Estimated by a model fitted to DFT

Crystal & Space group & Case & Functional & Result \\
\hline
hexagonal La2O3 & - & S_O–V_O complex in the -2 charge state & ML-estimated r2SCAN & migration barrier 2.26 eV \\
HfSiO4 & I41/amd & B_int in the +1 charge state, zircon-type & ML-estimated HSE06 & migration barrier 1.22 eV \\
C & Fd-3m & migration of interstitial ruthenium, diamond-cubic, charge +1 & ML-predicted r2SCAN & migration barrier 2.76 eV \\
Ga2O3 & C2/m & W_Ga bound to a nearest-neighbour Ga vacancy [-3], β-phase & ML-r2SCAN & hopping barrier for long-range diffusion 2.64 eV \\
SiC & - & +1 state of N(i), 4H & ML-estimated HSE06 & migration energy 2.71 eV \\
Si2N2O & Cmc21 & migration of interstitial Cr, orthorhombic, charge +3 & estimated r2SCAN & rate-limiting migration barrier 0.7 eV \\
BeO & P63mc & S_int in the -2 charge state, wurtzite & ML-r2SCAN & hopping barrier for long-range diffusion 2.35 eV \\
zinc-blende ZnS & - & Cu interstitial with charge +2 & ML-predicted r2SCAN & long-range migration barrier 0.58 eV \\
orthorhombic YF3 & - & Br_F bound to a nearest-neighbour F vacancy in charge state +1 & ML-estimated r2SCAN & energy barrier for diffusion (excluding formation) 1.49 eV \\
HfO2 & P21/c & arsenic migration by the interstitial mechanism, monoclinic, charge +5 & surrogate r2SCAN & hopping barrier for long-range diffusion 2.84 eV \\
TiSi2 & - & C_Si–V_Si complex, C54 & estimated r2SCAN & energy barrier for diffusion (excluding formation) 1.03 eV \\
NiSi2 & - & Be(Si) diffusing via V(Si), fluorite-type & ML-estimated r2SCAN & activation energy for migration 1.58 eV \\
θ-Al2O3 & - & F_i in the +1 charge state & ML-estimated r2SCAN & diffusion barrier 1.31 eV \\
fluorite CaF2 & - & Cu on the Ca site paired with a Ca vacancy with charge -2 & ML-predicted r2SCAN & migration energy 1.78 eV \\
HfZrO4 & Pc & Ta on interstitial sites carrying total charge +2, ordered ferroelectric & estimated r2SCAN & migration energy 2.35 eV \\
GeO2 & - & +2 state of S_O bound to a nearest-neighbour O vacancy, rutile & surrogate HSE06 & kinetic barrier to long-range diffusion 2.56 eV \\
zinc-blende InP & - & vacancy-mediated Mn_In (V_In partner) carrying total charge -4 & surrogate r2SCAN & kinetic barrier to long-range diffusion 1.7 eV \\
zinc-blende GaSb & - & F interstitial carrying total charge -1 & ML-estimated HSE06 & rate-limiting migration barrier 0.9 eV \\
AlAs & - & Ge on interstitial sites in the +1 charge state, zinc-blende & ML-r2SCAN & migration energy 1.01 eV \\
ZrO2 & - & Ar interstitial with charge 0, tetragonal & estimated r2SCAN & migration enthalpy 1.17 eV \\
LiTaO3 & R3c & N on interstitial sites, q = -1, rhombohedral & surrogate HSE06 & diffusion barrier 1.01 eV \\
LaAlO3 & - & mobile interstitial Zr in charge state +4, rhombohedral & estimated r2SCAN & diffusion barrier 2.82 eV \\
bulk 2H-MoS2 & - & Al(i), q = +3 & ML-r2SCAN & migration barrier 1.26 eV \\
SiGe & - & +4 state of interstitially diffusing Nb, ordered zinc-blende & ML-estimated r2SCAN & migration barrier 1.87 eV \\